Estimates for ideal, clean interfaces

TaO2(100)/ZrAl3(001) | estimated r²SCAN+rVV10 | work of separation 2.01 J/m²
Pm-3m Ni3Si(100) on Pm-3m TiRe(110) | estimated r²SCAN+rVV10 | work of separation 5.9 J/m²
PtGe2(101)/Sc3InN(110) | estimated r²SCAN+rVV10 | work of separation 2.58 J/m²
YIr2(110)/MgS(100) | estimated r²SCAN+rVV10 (remark: this method failed a lab check: work of separation) | work of separation 1.73 J/m²